Rough figures, taken from calculations and perturbed at random

| crystal | symmetry | system | functional | remark | result |
|---|---|---|---|---|---|
| HfSiO4 | I41/amd | Si on Hf's site next to Ti on Hf's site | approximate HSE | - | trap level E_t − E_v (2-/-) 5.09 eV |
| Si | - | N interstitial neighboring an As substitutional (Nᵢ–As_Si) | approximate HSE | - | trap level E_t − E_v (0/2+) -0.05 eV |
| hexagonal La2O3 | P-3m1 | Al on La's site next to a vacancy of La | approximate HSE | the host may rearrange around Al_La–v_La(-1); Al_La–v_La can rearrange into a lower defect | trap level E_t − E_v (3-/-) 1.62 eV |
| monoclinic ZrO₂ | P2₁/c, No. 14 | Mg-for-Zr substitution neighboring an Al-for-Zr substitution (MgZr–AlZr) | approximate HSE | the host may rearrange around Al_Zr–Mg_Zr(-1) | trap level E_t − E_v (3-/-) 1.54 eV |
| alpha-quartz SiO2 | P3221 | Ga on Si's site | approximate HSE | - | trap level E_t − E_v (0/+) 0.26 eV |
| monoclinic HfO2 | P21/c | Sn on Hf's site next to interstitial N | approximate HSE | - | trap level E_t − E_v (0/+) 2.66 eV |
| 4H-SiC | P63mc | Ti on Si's site next to interstitial C | approximate HSE | - | trap level E_t − E_v (-/0) 2.13 eV |
| HfZrO4 | Pc | F on O's site next to Mg on Hf's site, an ordered alloy | approximate HSE | the host may rearrange around F_O–Mg_Hf(+1) | trap level E_t − E_v (-/+) 1.49 eV |
| Ga1 N1 | - | Be-for-Ga substitution neighboring an As-for-N substitution (BeGa–AsN) | approximate HSE | As_N–Be_Ga(+4) can rearrange into a lower defect; As_N–Be_Ga(+4) has rearranged away from the named sites; As_N–Be_Ga(+4) may not be converged; As_N–Be_Ga can rearrange into a lower defect | trap level E_t − E_v (2+/4+) 0.23 eV |
| cubic Sc₂O₃ | - | H interstitial neighboring an O monovacancy (Hᵢ–V_O) | approximate HSE | the atom fills the vacancy | trap level E_t − E_v (0/+) 5.26 eV |
| h-BN | P63/mmc | Be on B's site next to a vacancy of N | approximate HSE | - | trap level E_t − E_v (0/2+) -0.04 eV |